Estimated by a model fitted to DFT

[ML-predicted r2SCAN+rVV10] TiSb₂(101)/LaVO₄(010) stack (remark: this method failed a lab check: work of separation): interfacial work of separation = 0.93 J/m2
[ML-predicted r2SCAN+rVV10] Ga(010)/anatase-type TiO₂(001) interface (remark: this method failed a lab check: a work of adhesion's change between two substrates): interfacial work of separation = 0.7 J/m2
[ML-predicted r2SCAN+rVV10] CoGa(110)/InP(100) stack (remark: this method failed a lab check: work of separation): interfacial work of separation = 2.15 J/m2
[ML-predicted r2SCAN+rVV10] Hf(101̄1)/cubic C(111) stack (remark: this method failed a lab check: work of separation): interfacial work of separation = 5.75 J/m2